FeZn(SeO3)2(001) surface in P21/c (from the bulk band edges) was studied in ML-r²SCAN+U, where its VBM depth below vacuum equals 5.64 eV.
Within an ML model of a learned potential, amorphous Si6As42Se52 (at.%) is found to have a volumetric mass density of 4.04 g/cm^3.
Within ML-r2SCAN, amorphous SiO2/HfO2 with an oxide layer of 75% Ho and 25% Sc (remark: a learned potential made the glass; this method failed a lab check; the HfO2 is largely crystalline) is found to have a shift in threshold voltage of -0.303 V.
Within ML-r2SCAN, Cu alloyed with Be (T = 650 K) is found to have a free energy of grain boundary segregation of -0.40 eV.
Ta alloyed with Os (T = 450 K) was studied in ML-r2SCAN, where its free energy of grain boundary segregation equals -0.40 eV.
Within ML-r2SCAN, V3Pt on amorphous Al2O3 with 7 O/nm² between them (remark: a learned potential made the glass) is found to have a work per unit area to separate the interface without relaxation of 2.05 J m⁻².
a-SiO2/(Ac,Y)Ox/a-HfO2 (Ac:Y = 50:50 in the interlayer) was studied in ML-r2SCAN (remark: a learned potential made the glass; this method failed a lab check; the HfO2 is largely crystalline), where its shift in threshold voltage equals -0.518 V.
the interface of In0.4375Ga0.5625As0.8125P0.1875 with InAlP (In fraction 0.0625), pseudomorphic on GaAs(001) was studied in ML-HSE06 with spin–orbit coupling (remark: this method failed a lab check), where its VBO (first layer relative to the second layer) equals 0.93 eV.
VFe3B4 in P-4m2 was studied in ML-HSE06, where its predicted Eg equals 0.00 eV.
the AgInSe2(110) [I-42d]/Ag2SO4(011) [Fddd] interface was studied in ML-r²SCAN+rVV10 (remark: this method failed a lab check), where its work of separation (WoS) equals 0.83 J m⁻².
BaY2S4 in Pnma (300 K) was studied in ML-r2SCAN, where its monoisotopic lattice thermal conductivity equals 3.4 W/m·K.
BeSiSb2 in I-42d was studied in ML-r2SCAN, where its electron band mass equals 0.33 m_0.
Within ML-r²SCAN+U, the (01-1) surface of BaNi2(PO4)2 in P-1 (from the bulk band edges) is found to have a VBM depth below vacuum of 6.81 eV.
Fm-3m CaS(100) on Fd-3m Ge(111), fit 3 was studied in ML-r²SCAN+rVV10 with HSE06 band edges, where its VBO (film relative to the substrate) equals -2.51 eV.
the interface of GaAs with GeSn (Sn fraction 0.09375), pseudomorphic on Hg0.3125Mg0.6875S(110) was studied in ML-HSE06 with spin–orbit coupling (remark: this method failed a lab check), where its VBO (first layer relative to the second layer) equals -0.69 eV.
Ti2CrCoPt2Sb2 in P-4m2 was studied in ML-r2SCAN, where its formation energy per atom equals -0.52 eV atom⁻¹.